Calculated results with some random noise added

* monoclinic HfO2, nearest-neighbour configuration of Al occupying one Hf site and one F atom in an interstitial position: approximate HSE06 (remark: Al_Hf–F_i(0) can rearrange into a lower defect; Al_Hf–F_i can rearrange into a lower defect) ε(0/-2) referenced to the valence band edge 1.83 eV